Formula & Space group & Method & Effective mass of electrons [m₀] \\
\hline
La2ZnOsO6 & R-3 & ML-r2SCAN+U & 3.5 \\